Estimates for ideal, clean interfaces

tetragonal Ba<sub>2</sub>ZrO<sub>4</sub> (001) deposited on orthorhombic InVO<sub>4</sub> (001)
functional: ML-predicted r²SCAN+rVV10
work of separation: 1.65 J/m²

P63/mmc Pt2B(0001) on P6/mmm MgB2(10-11)
functional: ML-predicted r²SCAN+rVV10
work of separation: 3.29 J/m²

Fm-3m Ag(100) on Pm-3m CoGa(110)
functional: ML-predicted r²SCAN+rVV10
work of separation: 2.33 J/m²

cubic ZrB<sub>12</sub> (111) deposited on monoclinic MnPS<sub>3</sub> (001)
functional: ML-predicted r²SCAN+rVV10
remark: this method failed a lab check: work of separation
work of separation: 0.96 J/m²

C2/m Hf2Te(100) on R-3m Bi2Se3(0001)
functional: ML-predicted r²SCAN+rVV10
remark: this method failed a lab check: work of separation
work of separation: 1.21 J/m²

Fm-3m VH2(111) on Pm-3m YZn(100)
functional: ML-predicted r²SCAN+rVV10
work of separation: 2.48 J/m²

monoclinic NbSb<sub>2</sub> (10-1) deposited on cubic Mo<sub>3</sub>Si (100)
functional: ML-predicted r²SCAN+rVV10
work of separation: 2.6 J/m²

R-3 ZnSnF6(01-12) on Cmcm InPO4(011)
functional: ML-predicted r²SCAN+rVV10
work of separation: 0.99 J/m²

Cmcm SrSn(001) on Fd-3m C(100)
functional: ML-predicted r²SCAN+rVV10
remark: this method failed a lab check: work of separation
work of separation: 1.81 J/m²

Cmcm MgTi2O5(001) on R-3c MgCO3(10-14)
functional: ML-predicted r²SCAN+rVV10
work of separation: 0.93 J/m²

orthorhombic Nb<sub>2</sub>C (100) deposited on tetragonal SrAu<sub>2</sub>O<sub>4</sub> (100)
functional: ML-predicted r²SCAN+rVV10
remark: this method failed a lab check: work of separation
work of separation: 5.14 J/m²

cubic HfN (100) deposited on rhombohedral BiI<sub>3</sub> (0001)
functional: ML-predicted r²SCAN+rVV10
remark: this method failed a lab check: work of separation
work of separation: 0.9 J/m²